Estimates from a network trained on simulations for materials that may not exist.

[ML-DFT-r2SCAN] KTlH2Cl4 (space group I422, no. 97), at 300 K: lattice contribution to thermal conductivity in the isotopically pure limit = 0.51 W/(m·K)
[ML-r2SCAN+rVV10] FrSmZnSe3 (space group Cmcm, no. 63): average lattice thermal conductivity κL at room temperature without isotope scattering (Boltzmann transport equation, r2SCAN) = 1.24 W/(m·K)
[ML-r2SCAN+rVV10] Na8Ce4Pu3US16 (space group P2/m): average lattice thermal conductivity κL at room temperature without isotope scattering (Boltzmann transport equation, r2SCAN) = 2.20 W/(m·K)
[ML-DFT-r2SCAN] NaAgIn2Se4 (space group I-4, no. 82): average lattice thermal conductivity κL at room temperature without isotope scattering (Boltzmann transport equation, r2SCAN) = 0.88 W/(m·K)
[ML-DFT-r2SCAN] LaBeAl3O7 (space group P3c1, no. 158), temperature: 300: average lattice thermal conductivity κL at room temperature without isotope scattering (Boltzmann transport equation, r2SCAN) = 5.6 W/(m·K)
[ML-r2SCAN+rVV10] RuBe2H6 (space group R-3), temperature: 300: average lattice thermal conductivity κL at room temperature without isotope scattering (Boltzmann transport equation, r2SCAN) = 8.8 W/(m·K)
[ML-r2SCAN+rVV10] In3AgMoP2S4 (space group P-1, no. 2), at 300 K: lattice contribution to thermal conductivity in the isotopically pure limit = 1.59 W/(m·K)
[ML-r2SCAN+rVV10] MgB2S4 (space group P21/c): average lattice thermal conductivity κL at room temperature without isotope scattering (Boltzmann transport equation, r2SCAN) = 3.4 W/(m·K)
[ML-r2SCAN+rVV10] Ba3YScS6 (space group R-3c, no. 167), at 300 K: lattice contribution to thermal conductivity in the isotopically pure limit = 2.55 W/(m·K)
[ML-DFT-r2SCAN] HfGa4Ge2O12 (space group Pmm2), at 300 K: lattice contribution to thermal conductivity in the isotopically pure limit = 13.4 W/(m·K)
[ML-r2SCAN+rVV10] IrGaS (space group P213): average lattice thermal conductivity κL at room temperature without isotope scattering (Boltzmann transport equation, r2SCAN) = 13.1 W/(m·K)
[ML-DFT-r2SCAN] Sr3Al4O9 (space group P-1), at 300 K: lattice contribution to thermal conductivity in the isotopically pure limit = 3.3 W/(m·K)